These calculated values have been blurred a little, so none is exact.

Entry for 4H-SiC(0001) with a HfMo2 overlayer (remark: this method failed its lab check): approximate r2SCAN with HSE06 band edges Schottky barrier height for electrons = about 1.03 eV.
The approximate r2SCAN result for the (+2/0) defect level above the top of the valence band of a pair made of a Ga-on-Zn antisite and the H interstitial in InGaZnO4 (IGZO) (P2/m, an ordered alloy) (remark: at or just beyond a band edge in HSE06) is 1.52 eV.
For reference, the approximate r2SCAN unrelaxed interfacial separation energy per unit area for Ni3Bi on amorphous ZrO2 (remark: a learned potential made the glass) is about 0.20 J/m^2.
The short answer is that the approximate HSE06 E_b for La_Zr^• + Y_Zr^× ⇌ (La_Zr-Y_Zr)^• (isolated defects minus complex) for a pair made of a La substitutional on Zr and an Y substitutional on Zr in m-zirconia (remark: the host may rearrange around La_Zr–Y_Zr(+1); the host may rearrange around La_Zr(+1)) is about 0.6 eV.
The approximate r2SCAN+rVV10 with HSE06 band edges functional places the valence band lineup (bottom layer measured from the top layer) for a bilayer with Sb2Te2Se on top of SiH (remark: this method failed a lab check: barrier for holes) at about -0.18 eV.
[approximate r2SCAN] The segregation energy from bulk GaAs for interfacial Zn occupying Al or Ga lattice sites in the AlAs/GaAs(001) heterostructure (1.56×10¹⁴ per cm²) is 0.1 eV.
What does approximate HSE06 give for the E_b for neutral pair from neutral constituents (isolated defects minus complex) of a pair made of a Hf substitutional on In and a Ti substitutional on In in c-indium oxide? -0.4 eV.
